crystal	method	mass per unit volume [g/cm3]
amorphous Sb89Sc11 oxynitride with 32% N	an ML model of a learned potential	5.09
amorphous As38Sb12Ga12Te38	an ML model of a learned potential	5.36
amorphous SiYON (33.5 at.% Si, 1.4 at.% Y, 57.3 at.% O and 7.8 at.% N)	an ML model of a learned potential	2.44
amorphous Sb57Al43 oxide	an ML model of a learned potential	4.05
amorphous Se-Al-S (14 at.% Al and 12 at.% S, balance Se)	an ML model of a learned potential	3.69
amorphous silicon tantalum titanium oxide (Si$_{0.44}$Ta$_{0.29}$Ti$_{0.27}$O$_{2.145}$)	an ML model of a learned potential	4.00
amorphous SrAlSiON (27.4 at.% Sr, 9.8 at.% Al, 9.3 at.% Si, 39 at.% O and 14.4 at.% N)	an ML model of a learned potential	3.92
amorphous Sb12Ge18Se54Te16	an ML model of a learned potential	4.62
amorphous SiLaMgON (24.3 at.% Si, 7.2 at.% La, 6.4 at.% Mg, 54.6 at.% O and 7.4 at.% N)	an ML model of a learned potential	3.41
amorphous Te-Ga-Si-S (24 at.% Ga, 18 at.% Si and 6 at.% S, balance Te)	an ML model of a learned potential	4.48
amorphous Al62Sr28Si10 oxide	an ML model of a learned potential	3.30
amorphous silicon magnesium oxide (Si$_{0.54}$Mg$_{0.46}$O$_{1.54}$)	an ML model of a learned potential	2.56